Compound & Symmetry & Theory & Result \\
\hline
K16Cs4GeTe12 & I23 & ML-hybrid DFT (HSE06) & high-frequency dielectric constant ε_∞ 3.71 \\
NaLaUGaCuSe5 & P21 & ML-HSE06, on the structure from r²SCAN & HSE06 electronic dielectric constant 7.25 \\
Sc2Ga4SnS9 & Immm & ML-HSEsol & high-frequency dielectric constant ε_∞ 6.64 \\
Ba2Sr2AsPH2 & P21/m & ML-DFT (r2SCAN) & high-frequency dielectric constant ε_∞ (r2SCAN) 6.56 \\
Tm2Ge2O7 & Fd-3m & ML-DFT (r2SCAN) & high-frequency dielectric constant ε_∞ (r2SCAN) 4.02 \\
W9S26 & Cm & ML-DFT (r2SCAN) & high-frequency dielectric constant ε_∞ (r2SCAN) 7.29 \\
K2GaF5 & Imm2 & ML-hybrid DFT (HSE06) & high-frequency dielectric constant ε_∞ 1.93 \\
ordered Mg0.2Cd0.8S & P3m1 & ML-DFT (r2SCAN) & high-frequency dielectric constant ε_∞ (r2SCAN) 5.03 \\
Ba4In2Te2S5 & P4/mbm & ML-DFT (r2SCAN) & high-frequency dielectric constant ε_∞ 5.75 \\
ordered Si0.5Sn0.25Ge0.25H & Pm & ML-hybrid DFT (HSE06) & high-frequency dielectric constant ε_∞ 6.79 \\
HfTe4Cl6 & Pmn21 & ML-DFT (r2SCAN) & high-frequency dielectric constant ε_∞ (r2SCAN) 5.39 \\
SrY4Si5O17 & P21/m & ML-r²SCAN0 & high-frequency dielectric constant ε_∞ 2.76 \\
In2(TeO3)3 & Pnma & ML-DFT (r2SCAN) & high-frequency dielectric constant ε_∞ (r2SCAN) 4.32 \\
SrHgMo3O8 & P-1 & ML-r²SCAN+U and HSE06 & high-frequency dielectric constant ε_∞ 5.24 \\
Mg(SO4)F & C2/c & ML-hybrid DFT (HSE06) & high-frequency dielectric constant ε_∞ 2.31 \\
C7H17NO2Si & P21 & ML-hybrid DFT (HSE06) & high-frequency dielectric constant ε_∞ 2.30 \\
ordered LaScCuTe1.5S1.5 & Pnma & ML-DFT (r2SCAN) & high-frequency dielectric constant ε_∞ (r2SCAN) 11.7 \\
MgTeO4 & Pbcn & ML-hybrid DFT (HSE06) & high-frequency dielectric constant ε_∞ 3.36 \\
Sr3AlWN5 & C2/m & ML-hybrid DFT (HSE06) & high-frequency dielectric constant ε_∞ 4.69 \\
SrSb2Pb3WO12 & Fdd2 & ML-DFT (r2SCAN) & high-frequency dielectric constant ε_∞ 5.11 \\
Y2O2Se & I4/mmm & ML-hybrid DFT (HSE06) & high-frequency dielectric constant ε_∞ 5.33 \\
Ba2Sn3IrO10 & P21 & ML-DFT (r2SCAN) & high-frequency dielectric constant ε_∞ (r2SCAN) 4.63 \\
yttrium orthoarsenate & I41/a & ML-DFT (r2SCAN) & high-frequency dielectric constant ε_∞ 3.70 \\
AgCoF3 & P-1 & ML-PBEsol+U & high-frequency dielectric constant ε_∞ 3.15 \\